Predictions of a model fitted to DFT for materials that may not exist

Calculations on the Te–Y exchange defect in cubic Y3TeC in #221 (charge: 0) with ML-r2SCAN meta-GGA yield a close anti-site pair energy of 4.67 eV.

With ML-r2SCAN meta-GGA, we obtain for Al and P on each other's sites in AlPO4 in P-1 (charge: 0) a close anti-site pair energy of 3.27 eV.

With ML-r2SCAN meta-GGA, we obtain for the Pd–Pb exchange defect in tetragonal Pb3PdSr4 in #123 (charge: 0) a close anti-site pair energy of 0.77 eV.

Calculations on Hf and Pb on each other's sites in Pb2Hf5N4 in R-3m (charge: 0) with ML-r2SCAN meta-GGA yield a close anti-site pair energy of 3.89 eV.

With ML-r2SCAN meta-GGA, we obtain for the Cu–Fe exchange defect in tetragonal Cu2Fe in #139 (charge: 0) a close anti-site pair energy of 0.03 eV.

With ML-r2SCAN meta-GGA, we obtain for the Al–Lu exchange defect in LuAG (Al5Lu3O12) (charge: 0) a close anti-site pair energy of 3.35 eV.

Calculations on the S–Li exchange defect in rhombohedral Y3Li4AsS8 in #166 (charge: 0) with ML-r2SCAN+rVV10 yield a close anti-site pair energy of 3.22 eV.

Calculations on the Ga–B exchange defect in tetragonal BGaP2 in #122 (charge: 0) with ML-r2SCAN meta-GGA yield a close anti-site pair energy of 0.67 eV.

Calculations on the Fe–Si exchange defect in hexagonal FeYSi in #189 (charge: 0) with ML-r2SCAN meta-GGA yield a close anti-site pair energy of 1.74 eV.

Calculations on O and Se on each other's sites in Zn16Se3SO12 in P63/m (charge: 0) with ML-r2SCAN meta-GGA yield a close anti-site pair energy of 0.67 eV.

With ML-r2SCAN meta-GGA, we obtain for Hf and Si on each other's sites in HfSiSe in P4/nmm (charge: 0) a close anti-site pair energy of 4.82 eV.

With ML-r2SCAN meta-GGA, we obtain for the Ni–Ce exchange defect in tetragonal NiCe4P in #124 (charge: 0) a close anti-site pair energy of 2.35 eV.

With ML-r2SCAN meta-GGA, we obtain for Al and Te on each other's sites in La14Al4Ni2AgTe7 in Imm2 (charge: 0) a close anti-site pair energy of 0.83 eV.

With ML-r2SCAN meta-GGA, we obtain for the vanadium–tin anti-site defect pair in orthorhombic Sn2V in #64 (charge: 0) a close anti-site pair energy of 2.25 eV.

Calculations on Al and Zr on each other's sites in Al3ZrEr4 in P-6m2 (charge: 0) with ML-r2SCAN meta-GGA yield a close anti-site pair energy of 0.93 eV.

Calculations on the La–Ge exchange defect in monoclinic La2GeRuO8 in #5 (charge: 0) with ML-r2SCAN meta-GGA yield a close anti-site pair energy of 3.09 eV.

With ML-r2SCAN+rVV10, we obtain for the Ge–Pt exchange defect in rhombohedral La3GeBiPt2 in #160 (charge: 0) a close anti-site pair energy of 0.70 eV.

Calculations on the Tl–Pa exchange defect in cubic PaTlO3 in #221 (charge: 0) with ML-r2SCAN+U yield a close anti-site pair energy of 3.67 eV.

With ML-r2SCAN+rVV10, we obtain for the vanadium–titanium anti-site defect pair in hexagonal TiV3Sb5 in #193 (charge: 0) a close anti-site pair energy of 0.98 eV.

Calculations on the Pd–Y exchange defect in orthorhombic PdY in #63 (charge: 0) with ML-r2SCAN meta-GGA yield a close anti-site pair energy of 3.73 eV.

Calculations on Pd and Sb on each other's sites in MgPd6Sb in Fm-3m (charge: 0) with ML-r2SCAN meta-GGA yield a close anti-site pair energy of 0.96 eV.

Calculations on the Cr–Pt exchange defect in orthorhombic Cu2Pt3Cr in #65 (charge: 0) with ML-r2SCAN meta-GGA yield a close anti-site pair energy of 0.55 eV.

Calculations on the Ca–Sc exchange defect in monoclinic Mn2Sc10CaO3 in #15 (charge: 0) with ML-r2SCAN meta-GGA yield a close anti-site pair energy of 0.33 eV.

With ML-r2SCAN meta-GGA, we obtain for the Sb–C exchange defect in cubic Sc3CSb in #221 (charge: 0) a close anti-site pair energy of 5.58 eV.